Formula, Space group, Theory, Zero-frequency electronic birefringence Δn(0)
LuNpO4, "P-3m1, #164", ML-r²SCAN shifted to the HSE06 gap + SOC, 0.19
Sr3AlP3, "P2_1/c, #14", ML-r²SCAN+rVV10 shifted to the HSE06 gap, 0.06
C24H38Cu4Cl6Lu4O4, "P-1, #2", ML-r²SCAN+rVV10 shifted to the HSE06 gap, 0.07
Sr2Ca4Sb3As, "P2_1/c, #14", ML-r²SCAN+rVV10 shifted to the HSE06 gap, 0.07
Ag2MnSnTe4, Pmn21, ML-r²SCAN+rVV10 shifted to the HSE06 gap, 0.12
DyTaSe4, P2/c, ML-r²SCAN shifted to the HSE06 gap, 0.3
KB18C2N23, Pm, ML-r²SCAN shifted to the HSE06 gap, 0.15
Sr8RhSi2O14, C2, ML-r²SCAN shifted to the HSE06 gap, 0.08